{"formula": "TiAl(101) on LiTaO3(10−10) (lithium niobate structure)", "xc": "ML-r²SCAN+rVV10 with HSE06 band edges", "n-type Schottky barrier height [eV]": 0.77}
{"formula": "SrSc2Te4", "sg": "Pnma", "xc": "ML-r²SCAN+rVV10", "remark": "without LO-TO splitting", "highest optical phonon frequency at Γ [1/cm]": 255}
{"formula": "Ni(001)/rock salt-type SrO(110)", "xc": "ML-r²SCAN+rVV10 with HSE06 band edges", "n-type Schottky barrier height [eV]": 1.73}
{"formula": "a-HfO2/Al3Ti interface, with 2 interfacial O atoms per nm²", "xc": "ML-r²SCAN", "remark": "a learned potential made the glass; this method failed a lab check", "effective gate work function φm,eff [eV]": 3.60}
{"formula": "K2Sc2B2P4O16(OH)2", "sg": "P-1", "case": "(010) surface, from the bulk band edges", "xc": "ML-r²SCAN", "E_vac − E_VBM [eV]": 7.15}
{"formula": "FeCo2P3", "sg": "Pnma", "case": "(100) surface", "xc": "ML-RPBE", "ΔE_ads(CH3) at the RPBE level [eV]": 0.61}
{"formula": "RbZrAsSe", "sg": "P213", "xc": "ML-r²SCAN and PBEsol+U", "clamped-ion dielectric permittivity ε(∞)": 10.4}
{"formula": "CuZn(110)/zircon-type YPO4(100)", "xc": "ML-r²SCAN+rVV10 with HSE06 band edges", "n-type Schottky barrier height [eV]": 3.56}
{"formula": "Sr4Mn2O7", "sg": "P6_3/mcm", "case": "V_{Mn} migration, ion charge: 2, path: the easiest", "xc": "ML-r²SCAN+U on a learned potential's paths", "migration energy ΔEm [eV]": 2.41}
{"formula": "Ba4ZrTi2SnO12", "sg": "R-3m", "xc": "ML-G0W0 with spin-orbit coupling", "predicted band gap [eV]": 4.64}
{"formula": "a-Au21B20Ni59", "xc": "ML-r²SCAN", "remark": "a learned potential made the glass; the modulus is about 15% above a fully relaxed glass's", "Young's modulus (Y) [GPa]": 99}
{"formula": "CeAs2Zn2N", "sg": "I4/mmm", "xc": "ML-r²SCAN", "heat of formation [eV/atom]": -0.70}
{"formula": "C6H15NO4", "sg": "P-3", "xc": "ML-r²SCAN+rVV10", "heat of formation [eV/atom]": -0.48}
{"formula": "MgBeTaAuN4", "sg": "I-4", "xc": "ML-r²SCAN", "ion-clamped dielectric constant (r²SCAN)": 7.42}
{"formula": "β-Al0.25In0.25Ga1.5O3–β-(Al0.375In0.625)2O3 heterointerface, coherently strained to (010)-oriented β-Al0.5In0.25Ga1.25O3", "xc": "an ML model of a dielectric-dependent hybrid+SOC", "remark": "this method failed a lab check", "valence band offset (first layer relative to the second layer) [eV]": -0.16}
{"formula": "Mo3Ge/GaAs(001) interface", "xc": "ML-r²SCAN with HSE06 band edges", "remark": "this method failed a lab check", "n-type Schottky barrier height [eV]": 0.63}
{"formula": "Zn0.5Cd0.5Se0.9375Te0.0625–GaAsSb (Sb content 50%) heterointerface, coherently strained to (001)-oriented InP", "xc": "ML-HSE06+SOC", "remark": "this method failed a lab check", "valence band offset (first layer relative to the second layer) [eV]": -1.13}
{"formula": "Hf2ZrCo2", "sg": "P4/mbm", "case": "(101) surface", "xc": "ML-RPBE", "E_surf [J m-2]": 1.73}
{"formula": "Pb3Zr2TiO9", "sg": "P3m1", "xc": "ML-r²SCAN", "hole mass [m₀]": 0.78}
{"formula": "AgCuZrTe3", "sg": "C2/m", "xc": "ML-r²SCAN", "bulk modulus K [GPa]": 39.8}
{"formula": "Rb4Sr6Mg5Sb6Te4", "sg": "P42/nmc", "xc": "ML-HSE06", "predicted band gap [eV]": 1.46}
{"formula": "RuB4", "sg": "P4_2/nmc", "case": "B and Ru on each other's sites, charge: 0", "xc": "ML-r²SCAN", "close anti-site pair energy [eV]": 4.49}
{"formula": "LaCuOSe(101)/GaAs(110) interface", "xc": "ML-r²SCAN+rVV10 with HSE06 band edges", "valence band offset (film relative to the substrate) [eV]": -0.08}
{"formula": "SrZn6Rh4", "sg": "P4/nmm", "xc": "ML-r²SCAN", "room-temperature resistivity [uOhm cm]": 22.8}
{"formula": "RbCrF4", "sg": "C2/c", "xc": "ML-HSE06", "predicted band gap [eV]": 4.99}
{"formula": "Zn2GeTe4", "sg": "P-3m1", "case": "(10-16) surface", "xc": "ML-r²SCAN+rVV10", "E_surf [J m-2]": 0.22}
{"formula": "amorphous Si59Mg32Ti9 oxynitride with 15% N", "xc": "ML-r²SCAN", "remark": "a learned potential made the glass", "E_form [eV/atom]": -2.64}
{"formula": "TlHg5Cl11", "sg": "C2/m", "case": "Tl migration by the interstitial mechanism, charge: 1, path: the easiest", "xc": "ML-HSE06 on a learned potential's paths", "migration energy ΔEm [eV]": 0.77}
{"formula": "CsV3SnO9 (001)", "sg": "C2", "xc": "ML-r²SCAN+rVV10", "E_vac − E_VBM [eV]": 5.22}
{"formula": "SnB4O7", "sg": "Pmn21", "case": "Sr on B's site, in the growth that favours it most", "xc": "ML-r²SCAN with HSE06 band edges", "remark": "further charges may be stable", "ΔHf (EF = E_VBM + Eg/2) [eV]": 4.69}
{"formula": "a-HfSiO4/Mo3Sn interface", "xc": "ML-r²SCAN", "remark": "a learned potential made the glass", "work of adhesion Wad for rigid separation [J m-2]": 0.50}
{"formula": "a-Al2O3/largely disordered LaTc interface", "xc": "ML-r²SCAN", "remark": "a learned potential made the glass", "work of adhesion Wad for rigid separation [J m-2]": 3.35}